Rough figures, taken from calculations and perturbed at random.

Next is Mg solute in Co at 400 K, where approximate r²SCAN puts the free energy of segregation to grain boundaries at about -0.9 eV.
The value we adopt for the approximate r²SCAN free energy of segregation to grain boundaries of Ti solute in Cu at 900 K is about -0.3 eV.
In the case of Rh solute in Au at 550 K, the free energy of segregation to grain boundaries from approximate r²SCAN is 0.12 eV.
The approximate r²SCAN result for the free energy of segregation to grain boundaries of Re in Ag at 500 K is 0.03 eV.
We consider Ni solute in Co at 400 K, for which the approximate r²SCAN free energy of segregation to grain boundaries is -0.2 eV.
Entry for Cu in Al at 600 K: approximate r²SCAN free energy of segregation to grain boundaries = about -0.3 eV.
Approximate r²SCAN puts the free energy of segregation to grain boundaries for Tl in Pt at 750 K at -0.4 eV.
Note on H in Pd at 550 K: free energy of segregation to grain boundaries with approximate r²SCAN is -0.02 eV.
The short answer is that the approximate r²SCAN free energy of segregation to grain boundaries for Os solute in Au at 900 K is about -0.3 eV.
The free energy of segregation to grain boundaries for the Zr impurity in HCP Co at T = 400 K, according to approximate r²SCAN, is -0.58 eV.
The approximate r²SCAN data give the free energy of segregation to grain boundaries for Hg in Au at 650 K as -0.1 eV.
For Co solute in Ni at 400 K, the free energy of segregation to grain boundaries at the approximate r²SCAN level of theory is about -0.4 eV.
